Neural-network predictions

[ML-r2SCAN] CaBiGa2O6 (R3): estimated band-gap deformation potential dE_g/d ln V = -0.66 eV
[ML-r2SCAN] V6MoTc2 (I4/mmm, tetragonal): Debye temperature = 460 K
[ML-r2SCAN] Sr5Sc (Cmmm, orthorhombic): Pugh ratio (K/G) = 1.88
[ML-r²SCAN+rVV10] K3Bi(0001)/Ta2O5(100): shortest nearest-neighbor distance across the interface = 2.68 Å